Surrogate-model predictions for known or invented materials

A missing Ba atom in BaHf$_{2}$S$_{6}$Sn (Pmc2$_{1}$) (in the growth that favours it most) was studied in ML-r2SCAN+rVV10 with HSE06 band edges (remark: further charges may be stable), where its defect formation energy at mid-gap equals 0.85 eV.
A P dopant on a S site in niobium trisulphide (P2$_{1}$/c) (in the growth that favours it most) was studied in ML-r2SCAN+rVV10 with HSE06 band edges (remark: further charges may be stable), where its defect formation energy at mid-gap equals 1.17 eV.
Within ML-r2SCAN+rVV10 with HSE06 band edges, interstitial F in WMoS4 (Amm2) (in the growth that favours it most) (remark: further charges may be stable) is found to have a defect formation energy at mid-gap of 1.87 eV.
Within ML-r2SCAN with HSE06 band edges, N on S's site in KHfS2F (P21/m) (in the growth that favours it most) (remark: further charges may be stable) is found to have a defect formation energy at mid-gap of 1.33 eV.
Interstitial H in MnGa2O4 (I-4) (in the growth that favours it most) was studied in ML-r2SCAN with HSE06 band edges (remark: further charges may be stable), where its defect formation energy at mid-gap equals 0.35 eV.
Within ML-r2SCAN with HSE06 band edges, a Li interstitial defect in BGaO$_{4}$Zn (R3) (in the growth that favours it most) (remark: further charges may be stable) is found to have a defect formation energy at mid-gap of 0.03 eV.
A Br interstitial defect in radium difluoride (Pnma) (in the growth that favours it most) was studied in ML-r2SCAN with HSE06 band edges (remark: further charges may be stable), where its defect formation energy at mid-gap equals 3.15 eV.
A vanadium dopant on a Bi site in Bi$_{2}$O$_{7}$Si$_{2}$ (C2/m) (in the growth that favours it most) was studied in ML-r2SCAN with HSE06 band edges (remark: further charges may be stable), where its defect formation energy at mid-gap equals 0.68 eV.
A Na interstitial defect in silicon(IV) oxide (P3$_{2}$21) (in the growth that favours it most) was studied in ML-r2SCAN with HSE06 band edges (remark: further charges may be stable), where its defect formation energy at mid-gap equals -0.29 eV.
A Sn dopant on a Sr site in Ag$_{2}$S$_{2}$Sr (P$\bar{3}$m1) was studied in an ML model of the study of a defect (r2SCAN, against HSE06's band edges) (remark: further charges may be stable), where its ΔH$_{f}$ of the defect at E$_{F}$ = E$_{VBM}$ + E$_{g}$/2 in its most favorable growth limit equals 0.59 eV.
A Cl dopant on a S site in BiInS$_{3}$ (P2$_{1}$/m) (in the growth that favours it most) was studied in ML-r2SCAN+rVV10 with HSE06 band edges (remark: further charges may be stable), where its defect formation energy at mid-gap equals -0.22 eV.
Interstitial H in K4MgP14 (P1) (in the growth that favours it most) was studied in ML-r2SCAN with HSE06 band edges (remark: further charges may be stable), where its defect formation energy at mid-gap equals 1.40 eV.